## Ca₂MgN₆Sn₃ in C2/m, #12
ML-r2SCAN+rVV10 results
remark: without LO-TO splitting
top zone-centre optical mode: 605 1/cm

## In₆Se₁₃Zn₄ in I-43m, #217
ML-r2SCAN+rVV10 results
remark: without LO-TO splitting
top zone-centre optical mode: 234 1/cm

## GaPO4 in P21/c
ML-DFT (r2SCAN) results
remark: without LO-TO splitting
top zone-centre optical mode: 1195 1/cm

## Pd₅Ru in Cmmm, #65
ML-DFT (r2SCAN) results
remark: without LO-TO splitting
top zone-centre optical mode: 221 1/cm

## B₃O₆Tb in Ibam, #72
ML-DFT (r2SCAN) results
remark: without LO-TO splitting
top zone-centre optical mode: 1418 1/cm

## Al2SbP in F-43m
ML-r2SCAN+rVV10 results
remark: without LO-TO splitting
top zone-centre optical mode: 416 1/cm

## Sr2LuSbO6 in C2/m
ML-DFT (r2SCAN) results
remark: without LO-TO splitting
top zone-centre optical mode: 766 1/cm

## Cd3In2Te6 in P1
ML-DFT (r2SCAN) results
remark: without LO-TO splitting
top zone-centre optical mode: 176 1/cm

## CoCr₂Se₄ in C2/m, #12
ML-r2SCAN+rVV10 results
remark: without LO-TO splitting
top zone-centre optical mode: 286 1/cm

## KBaSi2HgO7 in P-1
ML-DFT (r2SCAN) results
remark: without LO-TO splitting
top zone-centre optical mode: 1039 1/cm

## BiO₄V in P-1, #2
ML-DFT (r2SCAN) results
remark: without LO-TO splitting
top zone-centre optical mode: 919 1/cm

## Li2BiPaO6 in R-3
ML-DFT (r2SCAN) results
remark: without LO-TO splitting
top zone-centre optical mode: 715 1/cm